Y20Pd15Pt3Rh2 (Cmmm) / ML-DFT (r2SCAN) / ρ × λ (worst axis) 12.8 ×10⁻¹⁶ Ω m²
intermetallic LaAl5 (P6/mmm, hexagonal) / ML-DFT (r2SCAN) / ρ × λ (worst axis) 13.6 ×10⁻¹⁶ Ω m²
intermetallic Sc6Ni2Pd (Immm, orthorhombic) / ML-DFT (r2SCAN) / ρ × λ (worst axis) 38.4 ×10⁻¹⁶ Ω m²
Sr2InGa3Ge4 (P-4m2) / ML-DFT (r2SCAN) / ρ × λ (worst axis) 126 ×10⁻¹⁶ Ω m²
ordered ZrSn0.5Ge0.5 (P21/m, monoclinic) / ML-DFT (r2SCAN) / ρ × λ (worst axis) 48.7 ×10⁻¹⁶ Ω m²
Ti3Ir7Ge4 (C2/m) / ML-DFT (r2SCAN) / ρ × λ (worst axis) 38.7 ×10⁻¹⁶ Ω m²
LaRhGa2 (Pnma) / ML-DFT (r2SCAN) / ρ × λ (worst axis) 51 ×10⁻¹⁶ Ω m²
BaRh2Zn3 (P6/mmm) / ML-DFT (r2SCAN) / ρ × λ (worst axis) 43.5 ×10⁻¹⁶ Ω m²